# Predictions of a model fitted to DFT for possibly hypothetical materials (not simulated directly)

| formula | functional | remark | result |
|---|---|---|---|
| junction between NaTaₓNb₁₋ₓO₃ (x = 0.5) and SrHfO₃ grown on Ba₀.₅Pb₀.₅HfO₃(001) | an ML model of a dielectric-dependent hybrid+SOC | this method failed a lab check | ΔEc (SrHfO₃ relative to NaTa₀.₅Nb₀.₅O₃) 2.5 eV |
| β-In0.5Ga1.5O3/β-Al1.25In0.5Ga0.25O3 on β-Al0.75In0.5Ga0.75O3(001) | an ML model of a dielectric-dependent hybrid+SOC | this method failed a lab check | ΔEc (β-Al₁.₂₅In₀.₅Ga₀.₂₅O₃ relative to β-In₀.₅Ga₁.₅O₃) 0.7 eV |
| β-Al0.75In0.25GaO3/β-Al0.5In0.5GaO3 on β-Ga2O3(−201) | an ML model of a dielectric-dependent hybrid+SOC | this method failed a lab check | ΔEc (β-Al₀.₅In₀.₅GaO₃ relative to β-Al₀.₇₅In₀.₂₅GaO₃) -0.4 eV |
| junction between β-Al₁.₂₅In₀.₂₅Ga₀.₅O₃ and β-(AlₓGa₁₋ₓ)₂O₃ (x = 0.75) grown on β-Ga₂O₃(2̄01) | an ML model of a dielectric-dependent hybrid+SOC | this method failed a lab check | ΔEc (β-Al₁.₅Ga₀.₅O₃ relative to β-Al₁.₂₅In₀.₂₅Ga₀.₅O₃) 0.4 eV |
| junction between BiScO₃ and LaLuO₃ grown on Ba₀.₅Sr₀.₅TiO₃(001) | an ML model of a dielectric-dependent hybrid+SOC | this method failed a lab check | ΔEc (LaLuO₃ relative to BiScO₃) 2.7 eV |
| junction between LaScO₃ and CaHfₓSn₁₋ₓO₃ (x = 0.25) grown on NaTaO₃(001) | an ML model of a dielectric-dependent hybrid+SOC | this method failed a lab check | ΔEc (CaHf₀.₂₅Sn₀.₇₅O₃ relative to LaScO₃) -1.2 eV |
| strontium titanate/BiSc0.75Al0.25O3 heterojunction, coherently strained to (001)-oriented KTaO3 | an ML model of a dielectric-dependent hybrid+SOC | this method failed a lab check | ΔEc (BiAl₀.₂₅Sc₀.₇₅O₃ relative to SrTiO₃) 0.6 eV |
| β-Al1.5Ga0.5O3/β-Al1.25Ga0.75O3 on β-Al0.5Ga1.5O3(010) | an ML model of a dielectric-dependent hybrid+SOC | this method failed a lab check | ΔEc (β-Al₁.₂₅Ga₀.₇₅O₃ relative to β-Al₁.₅Ga₀.₅O₃) -0.2 eV |
| junction between β-(AlₓGa₁₋ₓ)₂O₃ (x = 0.625) and β-Al₀.₂₅In₀.₂₅Ga₁.₅O₃ grown on β-Al₀.₇₅Ga₁.₂₅O₃(001) | an ML model of a dielectric-dependent hybrid+SOC | this method failed a lab check | ΔEc (β-Al₀.₂₅In₀.₂₅Ga₁.₅O₃ relative to β-Al₁.₂₅Ga₀.₇₅O₃) -1.2 eV |
| junction between CaHfO₃ and Ba₀.₅Ca₀.₅Sn₀.₇₅Ge₀.₂₅O₃ grown on SrTiO₃(001) | an ML model of a dielectric-dependent hybrid+SOC | this method failed a lab check | ΔEc (Ba₀.₅Ca₀.₅Sn₀.₇₅Ge₀.₂₅O₃ relative to CaHfO₃) -3.1 eV |
| junction between β-Al₂O₃ and β-Al₀.₅In₀.₂₅Ga₁.₂₅O₃ grown on β-Al₀.₅Ga₁.₅O₃(2̄01) | an ML model of a dielectric-dependent hybrid+SOC | this method failed a lab check | ΔEc (β-Al₀.₅In₀.₂₅Ga₁.₂₅O₃ relative to β-Al₂O₃) -1.5 eV |
| β-In0.5Ga1.5O3/β-In0.25Ga1.75O3 on β-Al0.5Ga1.5O3(010) | an ML model of a dielectric-dependent hybrid+SOC | this method failed a lab check | ΔEc (β-In₀.₂₅Ga₁.₇₅O₃ relative to β-In₀.₅Ga₁.₅O₃) 0.3 eV |
| junction between SrₓCa₁₋ₓSnO₃ (x = 0.5) and SrTiO₃ grown on LaScO₃(001) | an ML model of a dielectric-dependent hybrid+SOC | this method failed a lab check | ΔEc (SrTiO₃ relative to Sr₀.₅Ca₀.₅SnO₃) -0.1 eV |
| junction between BiGaO₃ and SrZrO₃ grown on LaAl₀.₇₅Lu₀.₂₅O₃(001) | an ML model of a dielectric-dependent hybrid+SOC | this method failed a lab check | ΔEc (SrZrO₃ relative to BiGaO₃) 1.3 eV |
| BiSc0.75Al0.25O3/calcium stannate heterojunction, coherently strained to (001)-oriented NdScO3 | an ML model of a dielectric-dependent hybrid+SOC | this method failed a lab check | ΔEc (CaSnO₃ relative to BiAl₀.₂₅Sc₀.₇₅O₃) -0.2 eV |
| Ba0.5Pb0.5TiO3/K0.5Ag0.5TaO3 on KNbO3(001) | an ML model of a dielectric-dependent hybrid+SOC | this method failed a lab check | ΔEc (K₀.₅Ag₀.₅TaO₃ relative to Ba₀.₅Pb₀.₅TiO₃) 0.3 eV |
| junction between β-Al₀.₅In₀.₂₅Ga₁.₂₅O₃ and β-(AlₓIn₁₋ₓ)₂O₃ (x = 0.75) grown on β-AlIn₀.₂₅Ga₀.₇₅O₃(010) | an ML model of a dielectric-dependent hybrid+SOC | this method failed a lab check | ΔEc (β-Al₁.₅In₀.₅O₃ relative to β-Al₀.₅In₀.₂₅Ga₁.₂₅O₃) 0.6 eV |
| junction between La₀.₅Y₀.₅Al₀.₅In₀.₅O₃ and SrₓPb₁₋ₓTiO₃ (x = 0.5) grown on La₀.₅Y₀.₅ScO₃(001) | an ML model of a dielectric-dependent hybrid+SOC | this method failed a lab check | ΔEc (Sr₀.₅Pb₀.₅TiO₃ relative to La₀.₅Y₀.₅Al₀.₅In₀.₅O₃) -2.5 eV |
| junction between LaScO₃ and BaTiO₃ grown on SrZr₀.₅Sn₀.₅O₃(001) | an ML model of a dielectric-dependent hybrid+SOC | this method failed a lab check | ΔEc (BaTiO₃ relative to LaScO₃) -2.8 eV |
| junction between Sr₀.₅Ca₀.₅Zr₀.₇₅Hf₀.₂₅O₃ and BaₓSr₁₋ₓHfO₃ (x = 0.5) grown on BaTiO₃(001) | an ML model of a dielectric-dependent hybrid+SOC | this method failed a lab check | ΔEc (Ba₀.₅Sr₀.₅HfO₃ relative to Sr₀.₅Ca₀.₅Zr₀.₇₅Hf₀.₂₅O₃) -0.1 eV |
| β-Ga2O3/β-AlIn0.25Ga0.75O3 on β-Al0.75In0.5Ga0.75O3(010) | an ML model of a dielectric-dependent hybrid+SOC | this method failed a lab check | ΔEc (β-AlIn₀.₂₅Ga₀.₇₅O₃ relative to β-Ga₂O₃) 0.6 eV |
| junction between β-(InₓGa₁₋ₓ)₂O₃ (x = 0.125) and β-Sc₂O₃ grown on β-Y₂O₃(010) | an ML model of a dielectric-dependent hybrid+SOC | this method failed a lab check | ΔEc (β-Sc₂O₃ relative to β-In₀.₂₅Ga₁.₇₅O₃) 1.6 eV |
| Sr0.5Ca0.5SnO3/LaIn0.25Y0.75O3 on KNbO3(001) | an ML model of a dielectric-dependent hybrid+SOC | this method failed a lab check | ΔEc (LaIn₀.₂₅Y₀.₇₅O₃ relative to Sr₀.₅Ca₀.₅SnO₃) 2.6 eV |
| junction between BaₓSr₁₋ₓHfO₃ (x = 0.5) and BiScO₃ grown on BaSn₀.₅Ti₀.₅O₃(001) | an ML model of a dielectric-dependent hybrid+SOC | this method failed a lab check | ΔEc (BiScO₃ relative to Ba₀.₅Sr₀.₅HfO₃) -1.3 eV |
| junction between β-Al₁.₅In₀.₂₅Ga₀.₂₅O₃ and β-Al₀.₂₅In₀.₂₅Ga₁.₅O₃ grown on β-Ga₂O₃(2̄01) | an ML model of a dielectric-dependent hybrid+SOC | this method failed a lab check | ΔEc (β-Al₀.₂₅In₀.₂₅Ga₁.₅O₃ relative to β-Al₁.₅In₀.₂₅Ga₀.₂₅O₃) -0.9 eV |
| junction between LaScO₃ and CaₓPb₁₋ₓSnO₃ (x = 0.5) grown on LaScO₃(001) | an ML model of a dielectric-dependent hybrid+SOC | this method failed a lab check | ΔEc (Ca₀.₅Pb₀.₅SnO₃ relative to LaScO₃) -2.3 eV |
| junction between La₀.₅Y₀.₅Al₀.₇₅In₀.₂₅O₃ and KNbO₃ grown on LaGaO₃(001) | an ML model of a dielectric-dependent hybrid+SOC | this method failed a lab check | ΔEc (KNbO₃ relative to La₀.₅Y₀.₅Al₀.₇₅In₀.₂₅O₃) -3.7 eV |
| junction between β-(AlₓGa₁₋ₓ)₂O₃ (x = 0.125) and β-Al₁.₂₅In₀.₂₅Ga₀.₅O₃ grown on β-Al₀.₅In₀.₂₅Ga₁.₂₅O₃(001) | an ML model of a dielectric-dependent hybrid+SOC | this method failed a lab check | ΔEc (β-Al₁.₂₅In₀.₂₅Ga₀.₅O₃ relative to β-Al₀.₂₅Ga₁.₇₅O₃) 0.5 eV |
| junction between SrZrₓHf₁₋ₓO₃ (x = 0.25) and YScO₃ grown on PbHf₀.₂₅Ti₀.₇₅O₃(001) | an ML model of a dielectric-dependent hybrid+SOC | this method failed a lab check | ΔEc (YScO₃ relative to SrZr₀.₂₅Hf₀.₇₅O₃) 1.0 eV |
| junction between SrₓCa₁₋ₓSnO₃ (x = 0.5) and LaAlO₃ grown on La₀.₅Bi₀.₅Al₀.₅Sc₀.₅O₃(001) | an ML model of a dielectric-dependent hybrid+SOC | this method failed a lab check | ΔEc (LaAlO₃ relative to Sr₀.₅Ca₀.₅SnO₃) 1.3 eV |
| β-AlIn0.5Ga0.5O3/β-In0.25Ga1.75O3 on β-AlGaO3(−201) | an ML model of a dielectric-dependent hybrid+SOC | this method failed a lab check | ΔEc (β-In₀.₂₅Ga₁.₇₅O₃ relative to β-AlIn₀.₅Ga₀.₅O₃) -0.3 eV |
| junction between NaTaO₃ and BaTiO₃ grown on Ba₀.₅Sr₀.₅Sn₀.₂₅Ge₀.₇₅O₃(001) | an ML model of a dielectric-dependent hybrid+SOC | this method failed a lab check | ΔEc (BaTiO₃ relative to NaTaO₃) -0.6 eV |